Machine-learning estimates, not calculations

Crystal & Functional & Work of interfacial separation [J m⁻²] \\
\hline
ZrGe(110) on HfSi$_{2}$(021) & ML-r2SCAN+rVV10 & 2.49 \\
P-3m1 CaZn2P2(0001) on P-3m1 MgO2H2(0001) & ML-r2SCAN+rVV10 & 0.33 \\
TaN(11-20) [P-6m2] on SrSn(010) & ML-r2SCAN+rVV10 & 2.16 \\
Ti$_{3}$AlN(100) on CoAl(110) & ML-r2SCAN+rVV10 & 3.44 \\
P6/mmm Li3N(10-10) on Cmc21 HfGeTe4(010) & ML-r2SCAN+rVV10 & 0.43 \\
WP$_{2}$(010) on PdHg(101) & ML-r2SCAN+rVV10 & 1.92 \\
fcc Co(100) on Li(100) & ML-r2SCAN+rVV10 & 2.32 \\
V$_{3}$Si(111) on V$_{2}$AlC(0001) & ML-r2SCAN+rVV10 & 4.63 \\
I4/mcm Ta2B(101) on P21/m HfTe3(001) & ML-r2SCAN+rVV10 & 2.17 \\
Pmmn Cu3Sn(100) on P63/mmc Ta2GaC(0001) & ML-r2SCAN+rVV10 & 3.75 \\
RuAs$_{2}$(010) on TlCl(110) & ML-r2SCAN+rVV10 & 0.63 \\
P4/mmm TiAlN2(110) [rock salt (100)] on Fm-3m Pt(100) & ML-r2SCAN+rVV10 & 3.3 \\
ZrNi$_{3}$(10-11) on Mg(10-10) & ML-r2SCAN+rVV10 & 3.36 \\
Nb$_{2}$AlC(0001) on PdCu$_{3}$(100) & ML-r2SCAN+rVV10 & 4.75 \\
YbIn(100) on LaPd$_{3}$(100) & ML-r2SCAN+rVV10 & 3.08 \\
ZnSe(110) on La$_{2}$TiO$_{5}$(001) & ML-r2SCAN+rVV10 & 1.16 \\